Approximate values: calculated results with some random noise added.

Going by approximate HSE06, the association energy (energy released on pairing) for neutral defects for Mg on Ga's site next to interstitial F in wurtzite GaN (P63mc) (remark: Mg_Ga–F_i can rearrange into a lower defect; F_i can rearrange into a lower defect) should be 2.2 eV.
With exchange and correlation described by approximate r2SCAN+rVV10 with HSE06 band edges, the VBM of SrZrO₃ relative to CaNb₂O₄ for orthorhombic SrZrO₃(010) deposited on orthorhombic CaNb₂O₄(100) is -4.19 eV.
The VBM of RuSi relative to BaMg₂Bi₂ that approximate r2SCAN+rVV10 with HSE06 band edges assigns to cubic RuSi(100) deposited on trigonal BaMg₂Bi₂(101̄1) is about -0.80 eV.
The entry for a complex of In at a substitutional site and Sn at a substitutional site (In_Si–Sn_Si) in Si records the approximate HSE06 association energy (energy released on pairing) for neutral defects as about 0.25 eV.
Modelling MgSe0.75Te0.25/AlSb on InAs(110) (remark: this method failed a lab check: barrier for electrons) with approximate HSE06 + spin-orbit coupling, one finds that the CBM of AlSb relative to MgSe₀.₇₅Te₀.₂₅ is about 0.38 eV.
Method: approximate HSE06; property: interfacial segregation energy relative to bulk In₀.₅Ga₀.₅As; structure: S in place of As or P at the interface of In0.5Ga0.5As on InP(001) (1.43×10¹⁴ per cm²); value: about -0.1 eV.
The approximate r2SCAN with hybrid band edges result for the conduction-edge offset (Be₀.₇Si₀.₃O₁.₃ relative to GaN) of an a-Be₀.₇Si₀.₃O₁.₃ gate dielectric on GaN (remark: a learned potential made the glass; this method failed a lab check: barrier for electrons) is 3.0 eV.
The E_seg (from bulk Si) obtained with approximate r²SCAN for interstitial F at the Ge/Si(111) interface (1.95·10¹⁴ at./cm²) (remark: another sort of site lies lower) is about 0.06 eV.
We report the approximate r²SCAN formation energy ΔEf per vacancy for Co migration by the vacancy mechanism in Rh (Fm-3m, fcc, on Rh's site, paired with a vacancy of Rh) as about 1.88 eV.
According to approximate HSE06, the [0 1 0] migration barrier for Snᵢ diffusion in ordered crystalline ZnGaInO₄ (P2/m, #10, q=+4) (remark: In r2SCAN a form with the displaced host atom further from the guest, or the host further rearranged, lies up to 0.9 eV below the lowest compact form) equals 1.34 eV.
Using approximate r2SCAN+rVV10 with HSE06 band edges, we find that the CBM of TiNBr relative to ZnPS₃ for TiNBr on ZnPS3 is -2.10 eV.
System: a complex of a C-for-O substitution and a Sc-for-Hf substitution (C_O–Sc_Hf) in ZrHfO₄ (Pc, #7, ordered alloy); functional: approximate HSE06; (+/−) CTL below the CBM: about 2.45 eV.
For the Si₀.₀₉₃₇₅Ge₀.₉₀₆₂₅/Si₀.₇₅Ge₀.₂₅ interface (substrate: Si₀.₇₅Ge₀.₂₅(001)), the VBM of Si₀.₀₉₃₇₅Ge₀.₉₀₆₂₅ relative to Si₀.₇₅Ge₀.₂₅ at the approximate HSE06 + spin-orbit coupling level of theory is 0.8 eV.
Approximate r2SCAN+rVV10 with HSE06 band edges predicts the VBM of ZrS₂ relative to HfSeS for a vertical HfSeS/ZrS₂ heterostructure of monolayers (remark: this method failed a lab check: barrier for holes) to be -0.99 eV.
